Machine-learning estimates, not calculations

compound, space group, system, method, remark, E(0/-1) − E_VBM [eV]
monoclinic HfO2, P21/c, Sn atom occupying a Hf site beside substitutional Lu on the Hf sublattice, surrogate HSE06, shallow levels aren't counted, 0.58